Task: estimate the ML model of the study of adsorption in HSE06+D4 (starting from r²SCAN's structures) result for the (001) surface of La3SiBi [P4/nmm].
Answer: energy change on hydrogen adsorption using the HSE06 hybrid functional with Grimme's D4 dispersion -0.34 eV

Q: What does ML-HSE06 + spin-orbit coupling give for In0.125Ga0.875P0.125Sb0.875/InP0.25As0.75 (substrate: GaSb(001)) (remark: this method failed a lab check)?
A: The conduction band offset E_c(InAs0.75P0.25) − E_c(In0.125Ga0.875P0.125Sb0.875) is -0.60 eV.